| compound | space group | system | method | remark | result |
|---|---|---|---|---|---|
| Hf2RuPdBi2 | I-42d | P on Bi's site, in the growth that favours it most | ML-r²SCAN with HSE06 band edges | further charges may be stable | formation energy with Fermi level at valence band top (charge -1) 2.9 eV |
| BaFe2 | P4132 | neutral Fe vacancy | ML-DFT (r2SCAN) | - | change of the net moment by a vacancy 0.28 μB |
| Ag12Ga3MgZn4 | Cmcm | - | ML-DFT (r2SCAN) | - | elastic constant (C12) 79 GPa |
| CoFe3N | Pm-3m | - | ML-r²SCAN+rVV10 | - | volume 10 Å³ per atom |
| P63mc ZnO(0001)A on P-3m1 MgO2H2(0001) | - | - | ML-r²SCAN+rVV10 with HSE06 band edges | - | conduction offset (film less substrate) -2.3 eV |
| CuSiTe | P-3m1 | - | ML-r²SCAN+D4 | - | states at Fermi level 0.24 per eV per atom |
| O4Ru2Sr | P4_2/mmc | - | ML-DFT (r2SCAN) | - | total infrared intensity 6069 km/mol |
| R-3m CuGaO2(01-12) on R-3m RbSmO2(10-11), fit 2 | - | - | ML-r²SCAN+rVV10 | - | shortest distance across 1.9 Å |
| BiGa3Se6 | P2_1/m | - | ML-r²SCAN + SOC | - | valence spin splitting coefficient α 0.000 eV Å |
| IrO2 (110)/NbP (103) stack | - | - | ML-r²SCAN+rVV10 | - | contact potential 1.0 eV |
| ordered VIn0.5Ga0.5Se2O8 | P-1 | at 300 K | ML-r²SCAN+U+rVV10 | - | isochoric heat capacity 2.4 MJ/(m³ K) |
| B6Fe3Pt20 | Fm-3m | - | ML-DFT (r2SCAN) | - | density 18 g/cm³ |